Properties predicted by machine learning (not calculations):

With ML-r2SCAN with HSE06 band edges, we obtain for the TaRh₃/O-terminated diamond(111) interface (remark: this method failed a lab check) an electron injection barrier of 3.6 eV.
Calculations on Ta2Si on β-Ga2O3(-201) with ML-r2SCAN with HSE06 band edges (remark: this method failed a lab check) yield an electron injection barrier of -0.2 eV.
Calculations on HfRh3 on Ge(001) with ML-r2SCAN with HSE06 band edges (remark: this method failed a lab check) yield an electron injection barrier of 0.6 eV.
With ML-r2SCAN with HSE06 band edges, we obtain for the WC/SiGe(110) interface (remark: this method failed a lab check) an electron injection barrier of 0.6 eV.
Calculations on Au2Pb on c-BN(001) with ML-r2SCAN with HSE06 band edges (remark: this method failed a lab check) yield an electron injection barrier of 3.2 eV.
Calculations on the Au₃Cu/CdSe(0001) interface with ML-r2SCAN with HSE06 band edges (remark: this method failed a lab check) yield an electron injection barrier of 0.2 eV.
With ML-r2SCAN with HSE06 band edges, we obtain for MgEr on Si(111), with segregated Mo (remark: this method failed a lab check; 4f levels left out) an electron injection barrier of 0.3 eV.
Calculations on the TiRh₃/BeTe(110) interface with ML-r2SCAN with HSE06 band edges (remark: this method failed a lab check) yield an electron injection barrier of 1.8 eV.